Estimates for ideal, clean interfaces

1. Pmmn copper monotelluride (001)/I$\bar{4}$2m Cu$_2$CdSnTe$_4$(001) stack: ML-predicted r2SCAN+rVV10 (remark: this method failed a lab check: work of separation) work of separation 0.3 J/m²
2. Fm$\bar{3}$m iridium(100)/Pnma antimony trisulfide (100) stack: ML-predicted r2SCAN+rVV10 (remark: this method failed a lab check: work of separation) work of separation 2.4 J/m²
3. Fm$\bar{3}$m platinum(110)/R$\bar{3}$m Ge$_4$As$_2$Te$_7$(0001) stack: ML-predicted r2SCAN+rVV10 (remark: this method failed a lab check: work of separation) work of separation 2.2 J/m²
4. I4/mcm dinickel boride (110)/R$\bar{3}$m LiPb(01$\bar{1}$2) stack: ML-predicted r2SCAN+rVV10 work of separation 2.4 J/m²
5. Pm-3m CoAl(110) on Pm-3m ScPd3(110): ML-predicted r2SCAN+rVV10 work of separation 3.9 J/m²
6. P6$_3$/mmc osmium(0001)/Pm$\bar{3}$n Mo$_3$Ga(110) stack: ML-predicted r2SCAN+rVV10 work of separation 5.4 J/m²
7. I4$_1$/amd tungsten monoboride (112)/Cmce potassium peroxide (111) stack: ML-predicted r2SCAN+rVV10 (remark: this method failed a lab check: work of separation) work of separation 0.6 J/m²
8. Pm-3n Mo3Si(100) on P63/mmc Ti3AlC2(0001): ML-predicted r2SCAN+rVV10 work of separation 4.3 J/m²
9. Fm$\bar{3}$m indium monotelluride (111)/R$\bar{3}$m RbTbSe$_2$(0001) stack: ML-predicted r2SCAN+rVV10 (remark: this method failed a lab check: work of separation) work of separation 0.4 J/m²
10. potassium bromide (001)/nickel monoaluminide (110) interface: ML-predicted r2SCAN+rVV10 (remark: this method failed a lab check: a work of adhesion's change between two substrates) work of separation 0.4 J/m²
11. Pnma nickel monosilicide (001)/P$\bar{3}$m1 tantalum hemicarbide (0001) stack: ML-predicted r2SCAN+rVV10 work of separation 4.5 J/m²
12. Pm-3m YAg(110) on P3121 GeO2(10-11): ML-predicted r2SCAN+rVV10 (remark: this method failed a lab check: work of separation) work of separation 3.2 J/m²
13. P6$_3$/mmc SrCuAs(0001)/P$\bar{6}$2m CaAgAs(0001) stack: ML-predicted r2SCAN+rVV10 work of separation 1.9 J/m²
14. Pm$\bar{3}$m ScPt(111)/P4$_2$/mnm iridium oxide (101) stack: ML-predicted r2SCAN+rVV10 work of separation 4.5 J/m²
15. lanthanum phosphate (010)/aluminum(111) interface: ML-predicted r2SCAN+rVV10 (remark: this method failed a lab check: a work of adhesion's change between two substrates) work of separation 0.6 J/m²
16. I$\bar{4}$2d copper indium diselenide (101)/P6$_3$/mmc molybdenum diselenide (0001) stack: ML-predicted r2SCAN+rVV10 work of separation 0.2 J/m²